Estimates from a network trained on simulations for materials that may not exist (not first-principles results)

ML-r2SCAN meta-GGA run on V4Co3S8 (001) surface in No. 69 finished: surface energy = 0.7 J/m2
ML-r2SCAN+rVV10 with HSE06 band edges run on Cu2Al2Te3Se in No. 5, nickel on the tellurium site (Ni(Te)) (remark: further charges may be stable) finished: transition level above valence band (0/-1) = 0.8 eV
ML-r2SCAN meta-GGA run on largely disordered CrHf on amorphous Al2O3 (remark: a learned potential made the glass; this method failed a lab check) finished: effective work function = 3.5 eV
ML-r2SCAN meta-GGA run on MgFe(CO3)2 (01-12) surface in No. 148 finished: ionization energy = 5.1 eV
an ML model of the study of adsorption in HSE06 (starting from r2SCAN's structures) run on Zn5Cd3Ge6As4P12 (001) surface in No. 10 finished: adsorption energy of S by HSE06 = -0.2 eV
ML-r2SCAN meta-GGA run on Ca2Pd4InGa in P-3m1, (10-10) surface finished: work function = 3.6 eV
ML-r2SCAN meta-GGA run on ScO(NO3) in No. 87, neutral scandium monovacancy (V(Sc)), scandium-rich environment finished: formation energy = 14.2 eV
ML-r2SCAN meta-GGA run on PoTeSe2O8 in No. 9, selenium–tellurium anti-site defect pair, charge: 0 finished: energy to exchange two nearby atoms = 0.6 eV
ML-r2SCAN meta-GGA run on Ti2MoPb in P4/mmm, (103) surface finished: work function = 4.3 eV
ML-r2SCAN+rVV10 run on film of trigonal Si3N4(10-10) on CaMg2As2(10-11) (remark: this method failed a lab check) finished: work of separation = 1.8 J/m²
ML-r2SCAN+rVV10 run on Cu3PSe2S2 in No. 42 finished: estimated band gap = 0.6 eV
an ML model of a dielectric-dependent hybrid+SOC run on NaTaO3/LaAlxLu1−xO3 (x = 0.75) (substrate: KTaO3(001)) (remark: this method failed a lab check) finished: electron barrier from the first layer into the second = 2.2 eV
ML-r2SCAN meta-GGA run on amorphous Te80Pd20 oxide (remark: a learned potential made the glass) finished: static dielectric constant = 22
ML-r2SCAN+rVV10 run on La8MgHg3Se16 (110) surface in No. 115 finished: ionization energy = 5.3 eV
ML-r2SCAN meta-GGA run on Y2MoO6 in P2/c finished: estimated band gap = 2.8 eV
ML-HSE06, on the structure from r2SCAN+U run on Ba2BiPuO6 in No. 12 finished: electronic permittivity = 5.0
ML-HSE06+D3 run on AgZn2AlTe4 in No. 46 finished: formation energy = -0.5 eV/atom
ML-r2SCAN meta-GGA run on Ca in Im-3m, dilute P solute finished: heat of solution from its element = -1.9 eV
ML-r2SCAN+rVV10 run on BiOSe in No. 3 finished: estimated band gap = 0.6 eV
ML-r2SCAN+rVV10 run on Fm-3m Yb(100) on Fm-3m ZrN(100) (remark: this method failed a lab check) finished: work of separation = 1.6 J/m²
ML-r2SCAN+rVV10 run on AsP in No. 10 finished: bulk modulus = 31 GPa
ML-r2SCAN+rVV10 run on TiMnAuP in No. 8 finished: bulk modulus = 122 GPa
ML-r2SCAN meta-GGA run on MgSc in contact with a-SiO2 (remark: a learned potential made the glass) finished: unrelaxed work of separation = 1.9 J/m²
ML-r2SCAN meta-GGA run on AlGaF4 in No. 15, neutral fluorine monovacancy (V(F)), fluorine-rich environment finished: formation energy = 6.0 eV